Formula; Symmetry; Case; Theory; Result
TlLaHfS3; Cmcm; (010) surface; an ML model of the study of adsorption in HSE06+D4 (starting from r2SCAN's structures); E_ads of OH (HSE06+D4) -0.04 eV
BaLa2ZnO5; I4/mcm, tetragonal; (112) surface; an ML model of the study of adsorption in HSE06+D4 (starting from r2SCAN's structures); E_ads of CO (HSE06+D4) -0.90 eV
RhCuZn3; Cmcm, orthorhombic; (041) surface; an ML model of the study of adsorption in HSE06+D4 (starting from r2SCAN's structures); E_ads of OH (HSE06+D4) -0.37 eV
ZnV2TeO8; P2_1/c, monoclinic; (011) surface; an ML model of the study of adsorption in HSE06 (starting from r2SCAN's structures); adsorption energy E_ads of OH calculated with the HSE06 hybrid functional 2.02 eV
Mg3TiIn11Sn; I-4m2; (1110) surface; ML-RPBE; adsorption energy of atomic hydrogen at the GGA-RPBE level 0.07 eV
V2GaFe4Pd2; R3c, rhombohedral; (10-14) surface; ML-r²SCAN; carbon adsorption energy calculated with the r²SCAN functional 1.30 eV
FeC3O3S; P-1, triclinic; (001) surface; an ML model of the study of adsorption in HSE06 (starting from r2SCAN+rVV10's structures); adsorption energy E_ads of CO calculated with the HSE06 hybrid functional -0.11 eV
Dy3Y4Ga6Si6Ir8; P1; (210) surface; ML-RPBE; RPBE Ead(OH) -1.30 eV
In5S2; Cmcm, orthorhombic; (010) surface; ML-RPBE; adsorption energy of atomic nitrogen at the GGA-RPBE level 1.38 eV
BaCa2PdO5; Immm, orthorhombic; (112) surface; an ML model of the study of adsorption in HSE06 (starting from r2SCAN's structures); N adsorption energy (HSE06) 1.28 eV
ZnGaCO4; Imma, orthorhombic; (110) surface; ML-RPBE; adsorption energy of atomic chlorine at the GGA-RPBE level 0.31 eV
Sc2Ti3N4; P-1, triclinic; (001) surface; an ML model of the study of adsorption in HSE06 (starting from r2SCAN's structures); O adsorption energy (HSE06) -3.15 eV